Estimates, from a fitted model

# ML-estimated characteristic Debye temperature [K]; ML-estimated coefficient of thermal conductivity [W/(m K)]
Fe0.93Co0.07Sb2S4 240, 1.39
Rb4Ti2H2O5F8 258, 1.07
Zr0.26Nb0.74 229, 19.2
ScRuBi 251, 6.5
LuPt2 247, 11.3
TbCu10.94Ga1.06 309, 51
Ge6.7Ga0.3Re3 430, 12.1
Sr4YIr3O12 351, 2.02
Pr2V2O7 481, 1.98
Ir0.58Se1.9Rh0.36Te0.1 235, 2.98
LaIn2Ir 190, 15.2
Ti0.97Ga0.03 407, 17.2
RbTbSiS4 228, 1.16
Ca2ZnCuN2 433, 3.72
Ba4Rh3S10 249, 1.14
LaGa3 287, 22.4
GePt3N (Pm-3m) 219, 14.5
Sb0.03Bi1.97Rh3.5S2 197, 3.26
Mn1.017V0.113As 317, 5.2
Os2P 358, 17.1
hexagonal CaBiCo (P-6m2) 216, 2.33
VSnPt 264, 5.0
BiIrZr 253, 6.5
tetragonal NdBiSSeO (P4/nmm) 217, 1.30
Dy3Ge5Ir3 262, 6.3
Fe2Al 494, 30.1
AsRuO 503, 13.9
La0.9Gd0.1OBiS2 223, 1.60
LaPt0.2Si1.8 364, 7.0
Fe2GeC 434, 11.1
Sr2CoO3 398, 2.91
Mn3PdTl 263, 11.1